Bi(0001)/α-In2Se3 monolayer (tetrahedral In down) by ML-r2SCAN+rVV10 with HSE06 band edges (remark: this method failed a lab check) → electron barrier height 0.32 eV
bilayer ClO3F by ML-r2SCAN+rVV10 (remark: this method failed a lab check) → ideal work of separation 0.150 J m⁻²
GeCaO4 [Cmmm], (100) surface, from the bulk band edges by ML-HSE06 hybrid DFT → ionization potential (IP) 7.42 eV
TiMo2 [P-3m1], (0001) surface by ML-r2SCAN+rVV10 → E_vac − E_F 3.74 eV